Estimates from a network trained on simulations (not simulated directly):

When MnPbO3 [C2/c] is calculated with ML-r2SCAN+U, the vibrational free energy (600 K) is -78 meV/atom.
We ran ML-r2SCAN meta-GGA on BaFe2Al9 intermetallic [P6/mmm, no. 191] and found that its vibrational free energy (600 K) is -105 meV/atom.